# Values estimated by a neural network for possibly hypothetical materials

A (101) slab of tetragonal Ru<sub>2</sub>TaMn (P4/mmm) was studied in ML-r2SCAN, where its surface energy equals 2.8 J/m².

amorphous Y56As44 oxynitride with 26% N was studied in an ML model of a learned potential, where its density equals 4.8 g/cm³.

The H<sub>O</sub> defect in monoclinic MgGeF<sub>6</sub>·6H<sub>2</sub>O (P2<sub>1</sub>/c) (growth conditions giving the lowest defect formation energy) was studied in ML-r2SCAN with HSE06 band edges (remark: further charges may be stable), where its formation energy with Fermi level in mid gap equals 1.4 eV.

Within ML-PBEsol, Y2Ti4AlN3 (P-3m1) is found to have an energy of formation of -1.3 eV per atom.

Within ML-r2SCAN, a (010) slab of orthorhombic Nb<sub>2</sub>Pb<sub>2</sub>O<sub>7</sub> (Cmc2<sub>1</sub>) is found to have a surface energy of 0.5 J/m².

Within ML-r2SCAN+rVV10 with HSE06 band edges, Imma Zn2SnO4(101) [spinel (111)] on F-43m BeSe(100) is found to have a valence offset (film less substrate) of -2.1 eV.

amorphous Sb13Ga10Se77 was studied in an ML model of a learned potential, where its density equals 4.7 g/cm³.

A (100) slab of orthorhombic MnMoZr<sub>2</sub>CN (Cmcm) was studied in ML-r2SCAN, where its work function equals 3.7 eV.

AgInTeSe (Cc) was studied in ML-r2SCAN+rVV10, where its mean electron mass equals 0.07 electron masses.

Within ML-r2SCAN+rVV10, Rb2AgBr2Cl2 (Pmm2) is found to have an energy of formation of -1.4 eV per atom.

Within ML-HSE06 + spin-orbit coupling, GaP/GaAs on In0.3125Al0.6875P(001) (remark: this method failed a lab check) is found to have an electron barrier from the first layer into the second of 0.0 eV.

Within ML-r2SCAN, tetragonal AlTa<sub>6</sub>Ge (I4/mmm) is found to have a shear modulus of 66 GPa.

Within ML-r2SCAN+rVV10 with HSE06 band edges, Ti<sub>2</sub>CCl<sub>2</sub>/single-layer α-In<sub>2</sub>Se<sub>3</sub> (octahedral In down) (remark: this method failed a lab check) is found to have an electron barrier of -0.1 eV.

the In<sub>0.625</sub>Al<sub>0.25</sub>Ga<sub>0.125</sub>P–MgS<sub>0.6875</sub>Se<sub>0.3125</sub> heterointerface, strained to GaAs (001) was studied in ML-HSE06 + spin-orbit coupling (remark: this method failed a lab check), where its electron barrier from the first layer into the second equals 0.2 eV.

tetragonal Zr<sub>4</sub>Ti<sub>3</sub>V<sub>3</sub>Si<sub>8</sub>Ru<sub>2</sub> (P-4m2) was studied in ML-r2SCAN, where its shear modulus equals 106 GPa.

Within ML-r2SCAN, a (015) slab of orthorhombic Ba<sub>3</sub>Ni<sub>3</sub>Ge<sub>6</sub>Bi<sub>2</sub>Pd<sub>4</sub> (Amm2) is found to have an adsorption energy of H by r2SCAN of -0.3 eV.

monoclinic AgRbSe<sub>3</sub> (C2/c) was studied in ML-r2SCAN+rVV10, where its mean electron mass equals 0.5 electron masses.

Within ML-r2SCAN, a (001) slab of tetragonal CaAg<sub>2</sub>SiS<sub>4</sub> (P-42m) (from the bulk band edges) is found to have an ionization potential of 5.1 eV.

Within ML-r2SCAN, a-AlSiON (23.1 at.% Al, 17.4 at.% Si, 39.2 at.% O and 20.2 at.% N) (remark: a learned potential made the glass) is found to have a formation energy of -2.3 eV/atom.

Within ML-r2SCAN, Sn-doped Pd at 600 K is found to have a free energy of segregation to grain boundaries of -0.2 eV.

Within ML-r2SCAN+rVV10, monoclinic Np<sub>2</sub>NaCs<sub>3</sub>Se<sub>6</sub> (C2/m) is found to have a mean electron mass of 13 electron masses.

Within ML-r2SCAN+rVV10, Pd(110)/single-layer HfSe<sub>2</sub> is found to have a unrelaxed work of separation of 1.4 J/m².

monoclinic Sb<sub>6</sub>H<sub>6</sub>Cl<sub>2</sub>CsNO<sub>3</sub>Se (P2<sub>1</sub>/c) was studied in ML-r2SCAN+rVV10, where its shear modulus equals 9 GPa.

Within ML-r2SCAN, orthorhombic PdCu<sub>8</sub>Zn<sub>6</sub>Sr (C222<sub>1</sub>) is found to have a resistivity at 300 K of 13 μΩ cm.